# A fitted model's guesses for possibly hypothetical materials

GaAs0.125P0.875/Zn0.6875Cd0.3125S0.4375Se0.5625, pseudomorphic on In0.25Ga0.75As(110)
functional: ML-HSE06 + spin-orbit coupling
remark: this method failed a lab check
hole barrier from the first layer into the second: 0.85 eV

GaAs0.4375Sb0.5625/AlAs0.6875Sb0.3125, pseudomorphic on InAs(001)
functional: ML-HSE06 + spin-orbit coupling
remark: this method failed a lab check
hole barrier from the first layer into the second: 0.51 eV

Sn0.28125Ge0.71875/Si0.53125Ge0.46875, pseudomorphic on GaAs(110)
functional: ML-HSE06 + spin-orbit coupling
remark: this method failed a lab check
hole barrier from the first layer into the second: 0.64 eV

Al0.3125Ga0.6875As0.75P0.25/In0.5Ga0.5P on GaAs(001)
functional: ML-HSE06 + spin-orbit coupling
remark: this method failed a lab check
hole barrier from the first layer into the second: 0.22 eV

Al0.0625Ga0.9375As0.1875Sb0.8125/Cd0.1875Mg0.8125S0.4375Se0.5625, pseudomorphic on InP(001)
functional: ML-HSE06 + spin-orbit coupling
remark: this method failed a lab check
hole barrier from the first layer into the second: 2.43 eV

Si0.03125Ge0.96875/Si0.15625Ge0.75Sn0.09375 on Ge(001)
functional: ML-HSE06 + spin-orbit coupling
remark: this method failed a lab check
hole barrier from the first layer into the second: -0.07 eV

InAs0.9375Sb0.0625/In0.0625Ga0.9375As0.3125Sb0.6875, pseudomorphic on GaSb(110)
functional: ML-HSE06 + spin-orbit coupling
remark: this method failed a lab check
hole barrier from the first layer into the second: -0.44 eV

Mg0.125Zn0.875O/Al0.875Ga0.125N, pseudomorphic on In0.125Ga0.875N(0001)
functional: ML-HSE06 + spin-orbit coupling
remark: this method failed a lab check
hole barrier from the first layer into the second: 0.33 eV

Zn0.0625Mg0.9375S0.6875Se0.3125/In0.8125Ga0.1875P, pseudomorphic on InP(001)
functional: ML-HSE06 + spin-orbit coupling
remark: this method failed a lab check
hole barrier from the first layer into the second: -1.49 eV

In0.125Al0.875As0.0625Sb0.9375/Al0.625Ga0.375As0.1875Sb0.8125, pseudomorphic on In0.6875Ga0.3125P(001)
functional: ML-HSE06 + spin-orbit coupling
remark: this method failed a lab check
hole barrier from the first layer into the second: 0.04 eV

GaAs0.625Sb0.375/In0.375Al0.375Ga0.25As0.5Sb0.5, pseudomorphic on In0.375Al0.625As(001)
functional: ML-HSE06 + spin-orbit coupling
remark: this method failed a lab check
hole barrier from the first layer into the second: -0.06 eV

Si0.5625Ge0.4375/Si0.5Ge0.5 on Si(001)
functional: ML-HSE06 + spin-orbit coupling
remark: this method failed a lab check
hole barrier from the first layer into the second: -0.06 eV

InAs0.625P0.375/ZnS0.3125Te0.6875, pseudomorphic on InP(001)
functional: ML-HSE06 + spin-orbit coupling
remark: this method failed a lab check
hole barrier from the first layer into the second: 0.16 eV

InAs0.375P0.625/GaSb, pseudomorphic on GaSb(110)
functional: ML-HSE06 + spin-orbit coupling
remark: this method failed a lab check
hole barrier from the first layer into the second: -0.74 eV

In0.125Ga0.875As0.625Sb0.375/AlAs0.5625Sb0.4375, pseudomorphic on InP(001)
functional: ML-HSE06 + spin-orbit coupling
remark: this method failed a lab check
hole barrier from the first layer into the second: 0.46 eV

In0.1875Al0.6875Ga0.125As/AlAs0.625Sb0.375, pseudomorphic on GaAs(001)
functional: ML-HSE06 + spin-orbit coupling
remark: this method failed a lab check
hole barrier from the first layer into the second: -0.47 eV

In0.25Ga0.75N/In0.125Ga0.875N, pseudomorphic on GaN(0001)
functional: ML-HSE06 + spin-orbit coupling
remark: this method failed a lab check
hole barrier from the first layer into the second: 0.13 eV

AlAs0.4375P0.5625/Al0.5Ga0.5As0.5625P0.4375, pseudomorphic on GaAs(001)
functional: ML-HSE06 + spin-orbit coupling
remark: this method failed a lab check
hole barrier from the first layer into the second: -0.34 eV

In0.125Ga0.875Sb/InSb, pseudomorphic on In0.5625Al0.4375Sb(001)
functional: ML-HSE06 + spin-orbit coupling
remark: this method failed a lab check
hole barrier from the first layer into the second: 0.03 eV

Si0.90625Ge0.09375/Si0.65625Ge0.21875Sn0.125 on GaAs(001)
functional: ML-HSE06 + spin-orbit coupling
remark: this method failed a lab check
hole barrier from the first layer into the second: -0.20 eV

AlAs0.75Sb0.25/Si0.6875Ge0.3125, pseudomorphic on Si0.5Ge0.5(110)
functional: ML-HSE06 + spin-orbit coupling
remark: this method failed a lab check
hole barrier from the first layer into the second: 0.00 eV

In0.375Al0.625As0.875Sb0.125/GaSb, pseudomorphic on InP(001)
functional: ML-HSE06 + spin-orbit coupling
remark: this method failed a lab check
hole barrier from the first layer into the second: -1.00 eV

In0.25Ga0.75As0.625P0.375/GaAs0.75P0.25, pseudomorphic on CdS(110)
functional: ML-HSE06 + spin-orbit coupling
remark: this method failed a lab check
hole barrier from the first layer into the second: -0.10 eV

Zn0.375Cd0.625Se/MgS0.1875Se0.8125, pseudomorphic on Zn0.125Cd0.875Se(001)
functional: ML-HSE06 + spin-orbit coupling
remark: this method failed a lab check
hole barrier from the first layer into the second: 0.84 eV

AlP0.25Sb0.75/In0.625Ga0.375As0.6875Sb0.3125, pseudomorphic on In0.5Al0.5As(001)
functional: ML-HSE06 + spin-orbit coupling
remark: this method failed a lab check
hole barrier from the first layer into the second: -0.28 eV

InAs0.9375P0.0625/Al0.625Ga0.375As0.25Sb0.75, pseudomorphic on InP(001)
functional: ML-HSE06 + spin-orbit coupling
remark: this method failed a lab check
hole barrier from the first layer into the second: -0.29 eV

In0.1875Ga0.8125As0.1875P0.8125/Al0.625Ga0.375As0.8125P0.1875, pseudomorphic on GaP0.5625Sb0.4375(001)
functional: ML-HSE06 + spin-orbit coupling
remark: this method failed a lab check
hole barrier from the first layer into the second: 0.13 eV

In0.25Ga0.75Sb/In0.6875Ga0.3125P, pseudomorphic on InP(001)
functional: ML-HSE06 + spin-orbit coupling
remark: this method failed a lab check
hole barrier from the first layer into the second: 1.24 eV

AlAs0.25Sb0.75/ZnTe, pseudomorphic on Al0.8125Ga0.1875Sb(001)
functional: ML-HSE06 + spin-orbit coupling
remark: this method failed a lab check
hole barrier from the first layer into the second: 0.27 eV

In0.0625Al0.25Ga0.6875As/In0.6875Al0.3125As0.25P0.75, pseudomorphic on GaSb(001)
functional: ML-HSE06 + spin-orbit coupling
remark: this method failed a lab check
hole barrier from the first layer into the second: 0.40 eV

GaAs0.8125P0.1875/Si0.4375Ge0.5625, pseudomorphic on In0.1875Al0.8125P(001)
functional: ML-HSE06 + spin-orbit coupling
remark: this method failed a lab check
hole barrier from the first layer into the second: -0.25 eV

In0.5625Al0.4375P/Al0.375Ga0.625P, pseudomorphic on Ge(110)
functional: ML-HSE06 + spin-orbit coupling
remark: this method failed a lab check
hole barrier from the first layer into the second: -0.12 eV